Crystal & Method & Remark & VBO (first layer − the second layer) [eV] \\
\hline
interface of GaAsSb (Sb fraction 0.3125) with SiGe (Ge fraction 0.34375), pseudomorphic on GaAs(110) & ML-HSE06 with spin–orbit coupling & this method failed a lab check & 0.33 \\
interface of GaAsP (P fraction 0.1875) with ZnSTe (Te fraction 0.5625), pseudomorphic on GaAs(001) & ML-HSE06 with spin–orbit coupling & this method failed a lab check & 0.19 \\
AlAs0.5P0.5/In0.1875Al0.625Ga0.1875As0.375Sb0.625 on GaAs(001) & ML-HSE06 with spin–orbit coupling & this method failed a lab check & -1.36 \\
interface of MgSeTe (Te fraction 0.875) with Hg$_{0.125}$Mg$_{0.875}$Se$_{0.375}$Te$_{0.625}$, pseudomorphic on GaSb(001) & ML-HSE06 with spin–orbit coupling & this method failed a lab check & 0.00 \\
interface of InGaAs (In fraction 0.5625) with In$_{0.1875}$Ga$_{0.8125}$As$_{0.6875}$Sb$_{0.3125}$, pseudomorphic on InP(001) & ML-HSE06 with spin–orbit coupling & this method failed a lab check & -0.29 \\
interface of AlGaAs (Al fraction 0.6875) with InGaP (In fraction 0.6875), pseudomorphic on GaAs(001) & ML-HSE06 with spin–orbit coupling & this method failed a lab check & 0.03 \\
interface of AlAsSb (Sb fraction 0.8125) with In$_{0.1875}$Al$_{0.8125}$As$_{0.1875}$Sb$_{0.8125}$, pseudomorphic on GaSb(001) & ML-HSE06 with spin–orbit coupling & this method failed a lab check & -0.09 \\
interface of AlGaAs (Al fraction 0.875) with InAlAs (In fraction 0.0625), pseudomorphic on Zn$_{0.5}$Cd$_{0.5}$Te(001) & ML-HSE06 with spin–orbit coupling & this method failed a lab check & 0.06 \\
interface of InGaAs (In fraction 0.6875) with In$_{0.5}$Al$_{0.5}$As$_{0.25}$P$_{0.75}$, pseudomorphic on GaAs(001) & ML-HSE06 with spin–orbit coupling & this method failed a lab check & 0.80 \\
InAs0.75P0.25/In0.75Al0.25P on InP(001) & ML-HSE06 with spin–orbit coupling & this method failed a lab check & 0.51 \\
InAs/In0.5Al0.5As0.6875P0.3125 on GaAs(001) & ML-HSE06 with spin–orbit coupling & this method failed a lab check & 0.60 \\
interface of Hg$_{0.125}$Zn$_{0.75}$Mg$_{0.125}$S with HgMgSe (Hg fraction 0.4375), pseudomorphic on InAs(001) & ML-HSE06 with spin–orbit coupling & this method failed a lab check & 0.02 \\